Estimates, from a fitted model

ML-estimated ΔH_f [eV/atom]
FeSF7 = -2.0
Pb2Bi2O7 = -1.1
Ag3As = 0.03
NdFe10Ti2 (I4/mmm) = -0.12
YbBaO4 = -2.7
ReNaS4 = -0.59
MoBaI6 = -0.9
Ge4Pd = -0.17